Neural-network predictions (not simulated directly).

We ran ML-r2SCAN on ScCa₂Al₉ (R3̄m, no. 166) and found that its elastic constant C11 is 119 GPa.
We ran ML-r2SCAN on RaTa₂Zn₃P₂O₁₃ (P3₁, no. 144) and found that its elastic constant C11 is 154 GPa.
We ran ML-r2SCAN+rVV10 and r2SCAN on MgCd₇Te₈ (F4̄3m, no. 216) and found that its elastic constant C11 is 53 GPa.
When Ra₂ScO₃F (P4/nmm, no. 129) is calculated with ML-r2SCAN+U, the elastic constant C11 is 152 GPa.
When CePdGa (P-4m2) is calculated with ML-r2SCAN, the elastic constant C11 is 113 GPa.
When La2RuHg (P4/mmm) is calculated with ML-r2SCAN, the elastic constant C11 is 95 GPa.
When Ti₃Rh₄Ga (R3̄m, no. 166) is calculated with ML-r2SCAN, the elastic constant C11 is 277 GPa.
When V(C₃H₆B)₂(SCN)₂ (P1̄, no. 2) is calculated with ML-r2SCAN+rVV10, the elastic constant C11 is 31 GPa.
When MgMn₆NbAgMoP₁₀ (P3̄m1, no. 164) is calculated with ML-r2SCAN+rVV10, the elastic constant C11 is 189 GPa.
When Ce₂Nb₂Si₁₈Mo₇Ru (I4/mmm, no. 139) is calculated with ML-r2SCAN, the elastic constant C11 is 384 GPa.
When MnInAlTe4 (I-4) is calculated with ML-r2SCAN+rVV10, the elastic constant C11 is 42 GPa.
When CoGa2S4 (I-4) is calculated with ML-r2SCAN, the elastic constant C11 is 76 GPa.
When K₂TaSe₂ (P6₃/mmc, no. 194) is calculated with ML-r2SCAN+rVV10, the elastic constant C11 is 59 GPa.
When Ba2Mg2Au (C2/c) is calculated with ML-r2SCAN, the elastic constant C11 is 34 GPa.
When BaMg₂Co₆ (Immm, no. 71) is calculated with ML-r2SCAN, the elastic constant C11 is 123 GPa.
We ran ML-r2SCAN on Ba₃Pt₂O₇ (I4/mmm, no. 139) and found that its elastic constant C11 is 229 GPa.